Machine-learned estimates follow: all values approximate what the named method would give, and none is a calculation or measurement. Some random noise has been added.

For one C atom in place of a host Si atom immediately neighbouring an interstitial Fe atom in silicon, we find the ML-HSE06 neutral-pair binding energy to be 0.7 eV.
The ML-HSE06 functional places the pair binding strength (energy by which the neutral pair lies below its separate neutral constituents) for the Pd interstitial as a nearest neighbour of Ni substituting for Si in SiGe (F-43m) at 1.8 eV.
Applied to a single Mo interstitial bound to a vacancy whose nearest neighbours include three Mg in Ge (Fd-3m), ML-HSE06 gives the sequential binding energy (energy with which the preformed neutral cluster holds one further neutral interstitial) as about 2.2 eV.
Our ML-HSE06 estimate of the attachment energy (one extra neutral interstitial joining a neutral cluster, positive if bound) for one Ti atom in an interstitial position held at a vacancy whose nearest neighbours include one Ge in silicon is 3.4 eV.
For the pair dissociation energy (energy needed to split the neutral pair into isolated neutral defects) for Ti at an interstitial site in the first coordination shell of a single Ni interstitial in Ge (Fd-3m), the ML-HSE06 value is 1.0 eV.
The short answer is that the ML-HSE06 binding energy (cost of moving the two defects far apart, all species neutral) for O substituting for Si in the first coordination shell of a single Ge vacancy in SiGe, ordered as zinc blende (the real alloy is random) is 1.6 eV.
Here the binding energy (drop in energy from two distant neutral defects to one neutral pair) for the Ca-on-Ge substitution and S substituting for Si side by side in SiGe, ordered as zinc blende (the real alloy is random) is given by ML-HSE06 as about 3.26 eV.
Within the ML-HSE06 approximation, the neutral-interstitial binding energy for the Be4V cluster in silicon after capturing interstitial C takes the value about 2.1 eV.
With exchange and correlation described by ML-HSE06, the pairing energy (isolated neutral defects minus neutral pair, positive if bound) for the 1NN complex of a substitutional H atom with Ti occupying one Ge site in Ge (Fd-3m) is 1.6 eV.
Q: What is the ML-HSE06 incremental interstitial binding energy for the complex formed when the Fe interstitial joins a monovacancy with four Sn substituted in its first shell in germanium (remark: all defects neutral)? A: 1.9 eV.
Density functional theory with ML-HSE06 puts the neutral binding energy (referenced to the two isolated neutral defects, positive if pairing is favoured) for Ru at a site normally held by Ge with a single As atom replacing Si as its nearest neighbour in SiGe at 1.4 eV.
For Mg substituting for Ge adjacent to As occupying one Ge site in Ge (Fd-3m) (remark: all defects neutral), the defect-defect binding energy at the ML-HSE06 level of theory is about 1.81 eV.
The pair binding energy obtained with ML-HSE06 for a substitutional W atom as a nearest neighbour of the Ta interstitial in Si (Fd-3m) (remark: all defects neutral) is 2.1 eV.
